# ML estimates for possibly hypothetical materials

Calculations on Ga₂₂.₆Si₁₄.₅O₆₂.₉ glass with ML-r²SCAN (remark: a learned potential made the glass) yield a low-frequency dielectric constant of 7.6.

With ML-BEEF-vdW, on RPBE's structures, we obtain for Zn₂GaSbN₄(105) in #119 an E_ads(O) from BEEF-vdW of 1.68 eV.

Calculations on Pt_{Zn} in Ag₂ZnSiSe₃S in #8 (in the growth environment that most promotes this defect) with ML-r2SCAN with HSE06 band edges (remark: further charges may be stable) yield a defect formation enthalpy with the Fermi energy at midgap of 1.47 eV.

Calculations on the orthorhombic ZrGe₂(010)/tetragonal CuGaS₂(110) contact with ML-r2SCAN+rVV10 with HSE06 band edges (remark: this method failed a lab check) yield an n-type SBH of 1.04 eV.

With ML-r2SCAN, quasi-harmonic to first order, we obtain for Sr₂In₂AuS in #160 a r²SCAN orientation-averaged coefficient of linear thermal expansion at 300 K of 16.4 10⁻⁶/K.

Calculations on Mg₅Pd₄Al in #10 with ML-r²SCAN yield a heat of formation of -0.61 eV per atom.

With ML-GGA-PBEsol, we obtain for GaO₂ in #136 a resistivity ρ at 300 K of 29.0 micro-ohm cm.

With ML-r2SCAN+rVV10, we obtain for the (010) surface of LiMg2H12Ir2Rh in Cmcm an E_surf of 0.50 J m⁻².

Calculations on Rb2H2CeS4 in C2/m with ML-HSE yield a predicted band-gap energy of 2.26 eV.

With ML-r²SCAN, we obtain for Mo₄Mn₃Si₅ in #38 a modulus of rigidity of 123 GPa.

Calculations on TiN(001)/LiTaO₃(101̄0) with ML-r2SCAN+rVV10 (remark: this method failed a lab check) yield a work of separation W_sep of 1.31 J m⁻².

With ML-r²SCAN, we obtain for Fr₅AmO₆ in #12 (temperature: 300) a directionally averaged lattice thermal conductivity κ_l at 300 K for a monoisotopic composition (Peierls–Boltzmann equation, r2SCAN) of 0.78 W/mK.